rhombohedral NaCa$_3$Be$_3$(BO$_3$)$_3$F$_4$ (R3m); ML-r2SCAN meta-GGA; in-plane (ab) hole effective mass: 2.37 mₑ
monoclinic CaPbI$_4$ (P2/m); ML-r2SCAN with spin–orbit coupling; E$_g$ (r2SCAN+SOC): 2.37 eV
tetragonal RhPd$_4$ (I4/m); ML-r2SCAN meta-GGA; r.m.s. Fermi speed: 4.04 ×10⁵ m/s
TiO$_2$(100) [P4$_2$/mnm] on top of SnSb$_2$Te$_4$(0001); ML-r2SCAN+rVV10 with HSE06 band edges; conduction-band offset (TiO$_2$ minus SnSb$_2$Te$_4$): 0.04 eV
monoclinic Y$_3$MnO$_5$(OH)$_3$ (P2$_1$/m); ML-r2SCAN+U; paramagnetic Curie temperature θ$_p$: -13 K
monoclinic Ba$_4$Zr$_5$Co$_2$ (P2/m); ML-r2SCAN meta-GGA; DOS at the Fermi level: 0.83 per eV per atom
interface of In$_{0.1875}$Al$_{0.375}$Ga$_{0.4375}$N with Al$_{0.0625}$Ga$_{0.9375}$N grown on AlN(10$\bar{1}$0); ML-HSE06 with spin–orbit coupling; predicted band gap E$_g$ of In$_{0.1875}$Al$_{0.375}$Ga$_{0.4375}$N: 3.24 eV
t-ZrO$_2$(001) grown on CdSnP$_2$(100); ML-r2SCAN+rVV10; interface dipole potential step ΔV: -0.14 eV
triclinic K$_7$PC$_7$O$_8$F$_{24}$ (P$\bar{1}$); ML-r2SCAN meta-GGA; sum of IR intensities: 12884 km/mol
hexagonal YCuGa (P6$_3$/mmc); ML-r2SCAN meta-GGA; stiffness matrix element C$_{13}$: 54 GPa
tetragonal SrLaY$_2$Zn$_4$Rh$_2$ (P4/mmm); ML-r2SCAN meta-GGA; hyperbolic bandwidth: 0.000 eV
Mg5Ge2O8F2 (P21/c), (010) surface; ML-r2SCAN meta-GGA; mean in-plane tensile surface stress: 0.02 N/m